Zn3IrSi4 (P21/m) by ML-r2SCAN → G 54 GPa
C6H8BrNO (P21/c) by ML-r2SCAN+rVV10 → estimated band gap Eg 3.5 eV
ZnCu2Si13Te7S9 (P1), (11-4) face by ML-r2SCAN → surface energy σ 0.4 J m⁻²
Ni5Ge3(100) [C2]/sodium hydride (100) [Fm-3m] stack by ML-r2SCAN+rVV10 with HSE06 band edges (remark: this method failed a lab check) → electron Schottky barrier 1.8 eV
In2(CN2)3 (R-3c) by ML-r2SCAN → r2SCAN-BTE orientationally averaged lattice thermal conductivity at room temperature in the isotopically pure limit 5 W/(m·K)
Li5MnZrNbO5F6 (P4) by ML-PBEsol+U → static k value 30
amorphous silicon scandium tantalum oxide (Sc/(Si+Sc+Ta) = 0.34, Ta/(Si+Sc+Ta) = 0.16) by ML-r2SCAN (remark: a learned potential made the glass) → formation energy per atom (ΔEf) -3.1 eV per atom
ordered SrZr0.125Ti0.875N2 (I-4m2) by ML-HSE06 → electronic dielectric constant 6.2
Sc2(SeO4)3 (R-3c), neutral vacant oxygen site, μ_O at the O-rich limit by ML-r2SCAN → formation energy E_f 1.7 eV
Ti6Pt5Cu (C2/m) by ML-r2SCAN → enthalpy of formation -0.8 eV per atom
CuZn2 (P21/m) by ML-HSE06 → estimated band gap Eg 0.0 eV
CaMgPt2Al (I-4m2) by ML-r2SCAN → enthalpy of formation -1.0 eV per atom